Estimates, from a fitted model

compound | ML-estimated band-gap energy [electronvolts]
SV2ZnPbO6 | 2.3
BaAl2GeS6 | 3.5
Mg2Ge0.08Si0.92 | 0.8
BaAgB3Se6 | 2.3
Na0.5Li0.5EuS2 | 1.7
Lu0.2Tm0.8BrO4 | 4.7
MnO3Tl | 1.2
LaCaPO | 1.7
TbSc0.96In0.04O3 | 5.6
Na2TeMoO6 | 3.8
Na2.5Y0.74Nb0.26Cl6 | 4.1
Sn(NCO)2 | 3.8
TlSbSeO | 1.3
Cu2Ru2S10O35 | 2.3
Cu2ZnSn0.32Ge0.68O4 | 1.8
Be0.5Mg0.5Se | 4.3